Approximate values from a learned model for possibly hypothetical materials

Within ML-r2SCAN meta-GGA, an amorphous SiO2–HfO2 dielectric stack whose La–Li–O interlayer contains 3.6×10¹⁴ cations per square centimetre (50% La and 50% Li) (remark: a learned potential made the glass; this method failed a lab check; the HfO2 is largely crystalline) is found to have a Vt shift of -0.793 V.